Predictions of a model fitted to DFT for real and hypothetical materials.

* Ca2Pt2Si in No. 43, Ca–Si exchange defect, charge: 0: ML-DFT (r2SCAN) total energy change on exchanging the positions of two nearby atoms 2.67 eV